Does anyone have the ML-estimated Debye characteristic temperature of NbReFe handy?
It's 400 K.

Typical value at room temperature, ML-estimated Debye temperature Θ_D of ErP0.24Ga2.76: 401 K

In Al2Ir2O7, ML-estimated Debye temperature is 580 kelvins.

For the model, Nb2AlTl2InF18 gets an ML-estimated Debye temperature of 306 K.

Likewise, Sr2CdSb2 possesses an ML-estimated Debye temperature of 210 K.

The ML-estimated θ_D of TlH2N is close to 167 kelvin.

The ML-estimated Debye temperature of NiTe3O7 is roughly 351 K.

The material of interest, Ce4Mg2As5, has an ML-estimated Debye temperature θ_D of 232 K.

The ML-estimated Debye characteristic temperature of YHfCr2Ir3, for what it's worth, is 268 kelvins.

fwiw the ML-estimated Debye temperature θ_D of Ni0.61Mn0.39 is 432 K

Worth remembering: LuTe2Al20 has an ML-estimated Debye temperature θ_D of 370 kelvin.